Machine-learning estimates, not calculations

compound, method, remark, work of separation [J/m²]
Pb-ended tetragonal perovskite-structured PbTiO3(100) with a CuAu(101) overlayer, ML-r2SCAN+rVV10, this method failed a lab check: a work of adhesion's change between two substrates, 0.7
TaN(11-20) [P-62m] on MnPt(101) [P4/mmm], ML-r2SCAN+rVV10, -, 2.6